| formula | symmetry | system | functional | work function [eV] |
|---|---|---|---|---|
| Ca3CePt4 | #6 | (0 0 1) slab | ML-r²SCAN | 2.69 |
| AlV4Cr2Ni | #107 | (1 0 0) slab | ML-r²SCAN | 4.53 |
| Ti5Sn2H8 | #123 | (1 1 2) slab | ML-r²SCAN | 3.94 |
| PuZnPN | #166 | (11-20) slab | ML-r²SCAN | 3.92 |